Task: estimate the ML-r2SCAN+rVV10 result for a stack of two InTeBr monolayers (remark: this method failed a lab check).
Answer: separation work 0.203 J/m^2

Q: What does ML-r²SCAN give for Al3Y4 (space group P6/mmm)?
A: The plasma frequency is 3.37 eV.

Q: What does ML-r²SCAN give for ZnVTi14 (space group P-6m2)?
A: The enthalpy of formation is 0.03 eV atom⁻¹.

Q: What does ML-r2SCAN+rVV10 with HSE06 band edges give for monolayer PbI2 on Pd(110) (remark: this method failed a lab check)?
A: The electron Schottky barrier is 0.88 eV.

Task: estimate the ML-r²SCAN result for TcLiO3 (space group R3c).
Answer: B0 152 GPa

Q: What does ML-r2SCAN+rVV10 give for the Cd(10-10)–1L TiS3 interface?
A: The unrelaxed work of separation W_sep is 0.48 J/m^2.

Task: estimate the ML-r²SCAN result for amorphous SiO2/HfO2 with a mixed-oxide dipole layer (75% Ge, 25% Pa) (remark: a learned potential made the glass; this method failed a lab check; the HfO2 is largely crystalline).
Answer: shift in threshold voltage -0.129 V

Task: estimate the ML-r2SCAN, quasi-harmonic to first order result for Ir3CaSc2 (space group I4/mmm).
Answer: mean linear thermal expansion coefficient at 300 K from r2SCAN 8.9 ×10⁻⁶ K⁻¹

Task: estimate the ML-r2SCAN+rVV10 result for RhFBr2 (space group C2/m).
Answer: electron band mass 1.52 m_0

Q: What does ML-r²SCAN give for a (110) slab of Au2Ag2Sc3 (space group I4mm)?
A: The surface energy per unit area is 1.19 J/m^2.

Q: What does ML-r²SCAN give for TiHg2Mg3ON4 (space group P3m1)?
A: The enthalpy of formation is -1.00 eV atom⁻¹.

Task: estimate the ML-HSE06+SOC result for Al0.8125Ga0.1875P/Zn0.1875Mg0.8125S on In0.1875Al0.8125P(001) (remark: this method failed a lab check).
Answer: VBO (Al0.8125Ga0.1875P − Zn0.1875Mg0.8125S) 1.61 eV

Task: estimate the ML-r²SCAN result for Sr2AgPtGe4 (space group Amm2).
Answer: B0 69 GPa

Q: What does ML-r²SCAN give for In3MnLa3Si2 (space group Ama2)?
A: The G-modulus is 40.4 GPa.

Task: estimate the ML-r2SCAN+rVV10 result for the Ta(110)–1L HfS2 interface.
Answer: unrelaxed work of separation W_sep 2.54 J/m^2

Task: estimate the ML-r²SCAN result for amorphous Si68Nb22Sn10 oxide (remark: a learned potential made the glass).
Answer: dielectric constant κ (static) 6.20

Task: estimate the ML-r²SCAN result for VSi3 on ZrO2 (remark: a learned potential made the glass).
Answer: unrelaxed work of separation 1.76 J/m^2

Task: estimate the ML-r2SCAN+rVV10 result for amorphous O84B16 (ρ = 2.395 g/cm³) (remark: a learned potential made the glass).
Answer: energy of formation ΔEf -1.10 eV atom⁻¹

Task: estimate the ML-r²SCAN result for Fe11Ag2GeMo2 (space group I4/m).
Answer: G-modulus 60 GPa

Q: What does ML-r²SCAN give for amorphous SrO-SiO2-GeO2 (molar ratio 52:35:13) (remark: a learned potential made the glass)?
A: The dielectric constant κ (static) is 9.8.

Task: estimate the ML-r2SCAN+rVV10 result for a (221) slab of FePt (space group Pm-3m).
Answer: surface energy per unit area 2.27 J/m^2

Q: What does ML-r2SCAN+rVV10 with HSE06 band edges give for CuGaS2(101) [I-42d] with a Pt2Si(101) [I4/mmm] overlayer (remark: this method failed a lab check)?
A: The electron Schottky barrier is 1.35 eV.

Task: estimate the ML-r2SCAN+rVV10 with HSE06 band edges result for the NaCl(110) [Fm-3m]/ErNiSb(110) [F-43m] heterojunction (remark: 4f levels left out).
Answer: VBO (NaCl − ErNiSb) -5.41 eV

Task: estimate the ML-r2SCANh result for Sr3Se2O6Cl2 (space group C2).
Answer: enthalpy of formation -2.24 eV atom⁻¹